Estimates for ideal, clean interfaces

[surrogate r2SCAN+rVV10] In(001)/Cr₂AlC(0001) interface: work of separation = 3 J/m2
[surrogate r2SCAN+rVV10] LaSb(100)/FeF₂(110) interface (remark: this method failed a lab check: work of separation): work of separation = 1.1 J/m2
[surrogate r2SCAN+rVV10] Pm-3m Pd3Sn(111) on Pnma SrCO3(001) (remark: this method failed a lab check: work of separation): work of separation = 0.5 J/m2
[surrogate r2SCAN+rVV10] Fm-3m RbH(110) on Pnma LaInO3(100): work of separation = 0.9 J/m2
[surrogate r2SCAN+rVV10] BaAgSb(10-10)/Sb₂Se₃(100) interface: work of separation = 0.7 J/m2
[surrogate r2SCAN+rVV10] HfS₂(0001)/Cs₂HgO₂(110) interface: work of separation = 0.3 J/m2
[surrogate r2SCAN+rVV10] V₂GaC(0001)/PtGe(001) interface: work of separation = 3.8 J/m2
[surrogate r2SCAN+rVV10] NdGa₂(0001)/TiAl₃(112) interface: work of separation = 2.5 J/m2